Surrogate-model predictions

| Crystal | Theory | Remark | Work of separation [J/m²] |
|---|---|---|---|
| Fm-3m ScSb(100) on P63/mmc MoSe2(0001) | ML-predicted r²SCAN+rVV10 | this method failed a lab check: work of separation | 0.3 |
| Sr3P2O8(01-12) (R-3m) with a LiCoO2(10-14) (R-3m) overlayer | ML-predicted r²SCAN+rVV10 | - | 1.13 |
| CuI(110) (F-43m) with a TmAu(111) (Pm-3m) overlayer | ML-predicted r²SCAN+rVV10 | this method failed a lab check: work of separation | 1.59 |
| Fm-3m TaN(100) on P4/nmm BiOBr(001) | ML-predicted r²SCAN+rVV10 | this method failed a lab check: work of separation | 0.63 |